Estimates, from a fitted model

For each compound: ML-estimated Debye temperature [K]; ML-estimated bulk modulus [GPa]; ML-estimated polycrystalline shear modulus [GPa]; ML-estimated Young's modulus [GPa]; ML-estimated Knoop hardness [GPa]
KLu0.9Y0.1W2O8: 304 112 37.8 97 4.52
Lu2Rh: 159 82 17.3 48.9 3.06
Ca4Cd5Ge3: 272 53 33.7 81 2.89
Co4PrSb12 (Im-3): 298 91 58 141 5.4
BSmTe (P4/nmm): 264 65 41.1 99 4.91
Ni2Co21B6: 468 232 88 236 9.7
Se3Y: 218 48.6 25.2 63 1.96
Ba6Se23: 179 25.3 13.8 34.8 1.13
Mo5P2.29B0.71: 475 273 124 327 13.6
Li1.94Na0.06BaSn: 233 27.4 18.6 42.9 1.73
Ba0.85Ir4Bi1.2As10.8: 289 134 68 168 7.9
RbCaSb (P4/nmm): 179 21.6 10.8 27.0 1.38
NNi: 523 200 92 239 6.9
CoScSi5: 603 128 79 198 10.1
Nb0.04W0.96: 379 310 157 392 5.7
Al2Ir: 413 178 98 250 9.4